Sc6Tl3ICl2O24 (P-1) by ML-HSE06 → predicted bandgap 3.33 eV